# Properties predicted by machine learning

| formula | space group | functional | largest thickness coupling k2 [%] |
|---|---|---|---|
| SnRb2GeO3 | I213, no. 199 | ML-r²SCAN | 0.13 |
| Si2InSbS4 | I-4, no. 82 | ML-r²SCAN | 0.99 |
| Ga2BPb2IO10 | P312, no. 149 | ML-r2SCAN and HSE06 | 0.22 |
| cubic Sn2K2O3 | - | ML-r²SCAN | 0.06 |
| HfBaSi3O9 | P-6c2, no. 188 | ML-r²SCAN | 0.14 |
| Zn4Se3S | P-43m, no. 215 | ML-r²SCAN | 0.00 |
| Ag2SrBaSe2F2 | P4mm, no. 99 | ML-r²SCAN | 0.16 |
| sodalite-type Al3Li4Ge3O12Br | - | ML-r²SCAN | 0.82 |
| MnSrTeO6 | P312, no. 149 | ML-r2SCAN+U and HSE06 | 0.28 |
| CdZn5MgS7 | Imm2, no. 44 | ML-r2SCAN+rVV10 and r2SCAN | 0.67 |
| CrO3 | Pc | ML-r2SCAN+rVV10 and r2SCAN | 13.35 |
| AlTlSeS | I212121, no. 24 | ML-r²SCAN | 1.78 |
| CrZn3SrCs4F15 | Pc, no. 7 | ML-r2SCAN+U and HSE06 | 0.13 |
| FeBeCsSe3 | Cm, no. 8 | ML-r2SCAN+rVV10 and r2SCAN | 0.72 |
| GaInZnOS3 | P1, no. 1 | ML-r²SCAN | 2.42 |
| Li2ZnGe2S6 | Cc | ML-r²SCAN | 0.87 |